Learned estimates of DFT results for materials that may not exist.

At the ML-DFT-r2SCAN level, Ca2ScAl (#11) shows an elastic constant (C12) of 20 GPa.

According to ML-r²SCAN+rVV10, Ba2BiF (#14) has an elastic constant (C12) of 23 GPa.